Compound  Symmetry  System  Method  Remark  Result
Mn-Co-Ta compound MnCo<sub>3</sub>Ta<sub>12</sub>  P4/mmm, #123  -  ML-r2SCAN meta-GGA  -  spin polarization at E<sub>F</sub> 9 %
barium cadmium oxide (BaCdO<sub>2</sub>)  P3<sub>2</sub>21, #154  -  ML-r2SCAN meta-GGA  -  Debye temperature θ<sub>D</sub> 245 K
Ni<sub>7</sub>GeAs<sub>2</sub>  I4/mmm, #139  -  ML-r2SCAN meta-GGA  -  Debye temperature θ<sub>D</sub> 396 K
potassium strontium calcium bromide (K<sub>2</sub>SrCaBr<sub>6</sub>)  P2<sub>1</sub>/c, #14  -  ML-r2SCAN + spin-orbit coupling  -  conduction band spin-splitting energy 0 meV
TiV3(PO4)6  R3  at 300 K  ML-r2SCAN+U  -  phonon thermal diffusivity 0.9 mm²/s
SrAu<sub>2</sub>GeSeS<sub>3</sub>  P1, #1  -  ML-r2SCAN+rVV10  -  Debye temperature θ<sub>D</sub> 148 K
Y<sub>2</sub>OSeF<sub>2</sub>  P6<sub>3</sub>/m, #176  -  ML-r2SCAN meta-GGA  -  r2SCAN gap without SOC 3.3 eV
scandium chromium bismuth oxide (Sc<sub>2</sub>CrBiO<sub>8</sub>)  P-6m2, #187  -  ML-r2SCAN meta-GGA  -  DOS(E<sub>F</sub>) (with SOC) 0.15 per eV per atom
GeNb<sub>2</sub>O<sub>6</sub>  R3m, #160  -  ML-r2SCAN shifted to the HSE06 gap  -  ideal PCE at 0.5 μm absorber thickness (direct transitions only) 2 %
nickel beryllium germanide (Ni<sub>2</sub>BeGe)  Cmcm, #63  -  ML-r2SCAN meta-GGA  -  α<sub>s</sub> (opaque sample) 42 %
Y-In-Cu-Rh compound Y<sub>5</sub>In<sub>6</sub>Cu<sub>10</sub>Rh  Cc, #9  -  ML-r2SCAN meta-GGA  -  crystal binding energy relative to isolated atoms 4.0 eV atom⁻¹
In<sub>0.1875</sub>Al<sub>0.625</sub>Ga<sub>0.1875</sub>As/AlPSb (50% Sb) heterojunction (substrate: GaAs(110))  -  -  ML-HSE06 + spin-orbit coupling  -  predicted energy gap of In<sub>0.1875</sub>Al<sub>0.625</sub>Ga<sub>0.1875</sub>As 1.7 eV
amorphous Si35Zr35Y30 oxide  -  -  ML-r2SCAN with HSE06's shift  a learned potential made the glass; this method failed a lab check  refractive index at a wavelength of 633 nm 1.89
silver tantalum selenide (AgTaSe<sub>2</sub>)  P6<sub>3</sub>mc, #186  -  ML-r2SCAN meta-GGA  -  volume-normalised absorption cross-section of a small spherical particle in water over 700–1350 nm 3.8 μm²/μm³
Im-3m Nb(110) on Fm-3m ScAs(100)  -  -  ML-r2SCAN+rVV10  -  junction contact potential 0.4 eV
lanthanum cadmium oxide (La<sub>2</sub>CdO<sub>6</sub>)  P-31m, #162  -  ML-r2SCAN meta-GGA  -  predicted E<sub>g</sub>^dir (with SOC) 1.8 eV
zinc ruthenium selenide (ZnRuSe<sub>4</sub>)  P2<sub>1</sub>/c, #14  -  ML-r2SCAN meta-GGA  -  cohesive energy with SOC 3.3 eV atom⁻¹
rubidium sodium bismuth telluride (Rb<sub>3</sub>Na<sub>3</sub>Bi<sub>7</sub>Te<sub>14</sub>)  R-3, #148  -  ML-r2SCAN+rVV10  -  mass density 6.2 g/cm^3
copper magnesium germanide (Cu<sub>6</sub>MgGe)  Pmm2, #25  -  ML-r2SCAN meta-GGA  -  elastic modulus c<sub>66</sub> 42 GPa
strontium calcium manganese oxide (SrCaMn<sub>2</sub>O<sub>6</sub>)  Pmc2<sub>1</sub>, #26  for T = 300 K  ML-r2SCAN meta-GGA  -  C<sub>v</sub>-weighted anharmonic phonon linewidth as % of frequency 2.7
zinc gallium selenide (ZnGa<sub>21</sub>Se<sub>32</sub>)  R32, #155  -  ML-r2SCAN+rVV10 and r2SCAN  -  polaronic hole mass 5 m₀
CaCdSi<sub>2</sub>P<sub>4</sub>(201)  C2, #5  -  ML-r2SCAN+rVV10  -  predicted band gap energy at the crystal face 0.8 eV
Rb<sub>2</sub>Ba<sub>6</sub>La<sub>4</sub>SiSb<sub>10</sub>  P3m1, #156  -  ML-r2SCAN shifted to the HSE06 gap + spin-orbit coupling  -  RI at 589 nm 3.3
Fe3Co3Po4Ge  P-3  -  ML-r2SCAN+rVV10  -  volume magnetization μ<sub>0M</sub> 0.50 T